Machine-learning estimates, not calculations

Within estimated DFT-HSE06, interstitial K next to interstitial Mn in monoclinic HfO2 (P21/c) (remark: shallow levels aren't counted) is found to have a (2+/+) level relative to the valence band maximum of 3.23 eV.
Within surrogate DFT-HSE06, the molybdenum–fluorine complex (Mo_Ga–F_O) in β-Ga₂O₃ (C2/m, No. 12) (remark: shallow levels aren't counted) is found to have a (3+/2+) level relative to the valence band maximum of 1.62 eV.
The fluorine–chlorine complex (F_C–Cl_C) in 4H-SiC was studied in ML-predicted DFT-HSE06 (remark: shallow levels aren't counted), where its (0/-) level relative to the valence band maximum equals 2.91 eV.
Within surrogate DFT-HSE06, Si on Hf's site next to interstitial Fe in HfSiO4 (I41/amd) (remark: shallow levels aren't counted) is found to have a (-/2-) level relative to the valence band maximum of 5.91 eV.